Machine-learning estimates, not calculations

crystal  theory  remark  result
cubic Au(100) on top of hexagonal LaZn$_5$(10$\bar{1}$0)  ML-predicted r2SCAN+rVV10  -  work per unit area to separate the interface into two free surfaces 2.9 J m-2
P4/nmm ZrSiS(001) on I-42d AgInS2(101)  ML-predicted r2SCAN+rVV10  this method failed a lab check: work of separation  work per unit area to separate the interface into two free surfaces 0.37 J m-2
hexagonal Zr$_2$InN(0001) on top of cubic HfIr$_3$(111)  ML-predicted r2SCAN+rVV10  -  work per unit area to separate the interface into two free surfaces 5.35 J m-2
Pm-3m Cu3Au(110) on Fm-3m K2S(111)  ML-predicted r2SCAN+rVV10  this method failed a lab check: work of separation  work per unit area to separate the interface into two free surfaces 0.73 J m-2
rhombohedral BaTiF$_6$(01$\bar{1}$2) on top of cubic TmNiSb(110)  ML-predicted r2SCAN+rVV10  -  work per unit area to separate the interface into two free surfaces 0.98 J m-2
Pm-3m Ti3AlN(100) on P63/mmc Tb(10-10)  ML-predicted r2SCAN+rVV10  -  work per unit area to separate the interface into two free surfaces 2.5 J m-2
Fm-3m Al(100) on P213 RhSi(100)  ML-predicted r2SCAN+rVV10  -  work per unit area to separate the interface into two free surfaces 2.51 J m-2
R-3 BaSnF6(10-10) on I4/mmm CaO2(001)  ML-predicted r2SCAN+rVV10  -  work per unit area to separate the interface into two free surfaces 0.37 J m-2
P4/mmm TiAl(101) on R-3m NaInSe2(10-14)  ML-predicted r2SCAN+rVV10  this method failed a lab check: work of separation  work per unit area to separate the interface into two free surfaces 1.43 J m-2
hexagonal Ti(0001) on top of cubic Li(111)  ML-predicted r2SCAN+rVV10  -  work per unit area to separate the interface into two free surfaces 1.9 J m-2
tetragonal Y$_2$BiO$_2$(001) on top of cubic SnTe(111)  ML-predicted r2SCAN+rVV10  this method failed a lab check: work of separation  work per unit area to separate the interface into two free surfaces 1.99 J m-2
RuAl(110) on a Mo-terminated Mo$_3$Si(001) substrate  ML-predicted r2SCAN+rVV10  this method has passed no lab check, and failed one on pairs that react  reversible work per unit area to separate the interface into two free surfaces 3.9 J m-2
I4/mcm Mo5Si3(101) on Cmc21 Zn2PN3(100)  ML-predicted r2SCAN+rVV10  this method failed a lab check: work of separation  work per unit area to separate the interface into two free surfaces 2.32 J m-2
hexagonal Ti(10$\bar{1}$1) on top of hexagonal ZrB$_2$(11$\bar{2}$0)  ML-predicted r2SCAN+rVV10  -  work per unit area to separate the interface into two free surfaces 4.75 J m-2
Bi(0001) on V2C(111) (ζ-Fe2N structure)  ML-predicted r2SCAN+rVV10  this method has passed no lab check, and failed one on pairs that react  reversible work per unit area to separate the interface into two free surfaces 1.68 J m-2
hexagonal NbN(10$\bar{1}$0) on top of hexagonal YCuO$_2$(11$\bar{2}$2)  ML-predicted r2SCAN+rVV10  this method failed a lab check: work of separation  work per unit area to separate the interface into two free surfaces 1.36 J m-2
Fm-3m TaN(100) on Immm K2PtS2(001)  ML-predicted r2SCAN+rVV10  this method failed a lab check: work of separation  work per unit area to separate the interface into two free surfaces 0.53 J m-2
cubic YAg(110) on top of orthorhombic TiGe$_2$(010)  ML-predicted r2SCAN+rVV10  -  work per unit area to separate the interface into two free surfaces 2.13 J m-2
orthorhombic Sr$_2$GeSe$_4$(010) on top of cubic Sr$_3$BiN(110)  ML-predicted r2SCAN+rVV10  -  work per unit area to separate the interface into two free surfaces 1.23 J m-2
orthorhombic NiSi(011) on top of tetragonal Ba$_2$OTe(001)  ML-predicted r2SCAN+rVV10  this method failed a lab check: work of separation  work per unit area to separate the interface into two free surfaces 0.92 J m-2
hexagonal LaSeF(10$\bar{1}$2) on top of tetragonal CuInS$_2$(101)  ML-predicted r2SCAN+rVV10  -  work per unit area to separate the interface into two free surfaces 0.7 J m-2
cubic NbIr$_3$(110) on top of monoclinic MoO$_2$(10$\bar{1}$)  ML-predicted r2SCAN+rVV10  -  work per unit area to separate the interface into two free surfaces 2.82 J m-2
I4/mmm MoSi2(001) on Imma BaAg2(011)  ML-predicted r2SCAN+rVV10  -  work per unit area to separate the interface into two free surfaces 1.75 J m-2
tetragonal CuGaS$_2$(110) on top of tetragonal CsAuCl$_3$(112)  ML-predicted r2SCAN+rVV10  -  work per unit area to separate the interface into two free surfaces 0.43 J m-2
cubic Ni$_3$Si(111) on top of rhombohedral GaF$_3$(0001)  ML-predicted r2SCAN+rVV10  this method failed a lab check: work of separation  work per unit area to separate the interface into two free surfaces 1.39 J m-2
cubic BAs(110) on top of monoclinic TiS$_3$(001)  ML-predicted r2SCAN+rVV10  -  work per unit area to separate the interface into two free surfaces 1.12 J m-2
Im-3m V(110) on C2/m In2Ge2O7(010)  ML-predicted r2SCAN+rVV10  this method failed a lab check: work of separation  work per unit area to separate the interface into two free surfaces 3.06 J m-2
TaN(11$\bar{2}$0) [P$\bar{6}$2m] on top of tetragonal LaOBr(001)  ML-predicted r2SCAN+rVV10  this method failed a lab check: work of separation  work per unit area to separate the interface into two free surfaces 0.28 J m-2
monoclinic Ni$_3$Sn$_4$(20$\bar{1}$) on top of cubic CdS(110)  ML-predicted r2SCAN+rVV10  this method failed a lab check: work of separation  work per unit area to separate the interface into two free surfaces 0.96 J m-2
R-3m TlBiS2(0001) on Fm-3m RbBr(100)  ML-predicted r2SCAN+rVV10  -  work per unit area to separate the interface into two free surfaces 0.18 J m-2
P63/mmc Tc(0001) on P-3m1 SrMg2Bi2(10-11)  ML-predicted r2SCAN+rVV10  this method failed a lab check: work of separation  work per unit area to separate the interface into two free surfaces 1.59 J m-2
tetragonal MgGeAs$_2$(001) on top of cubic RuSe$_2$(100)  ML-predicted r2SCAN+rVV10  -  work per unit area to separate the interface into two free surfaces 1.63 J m-2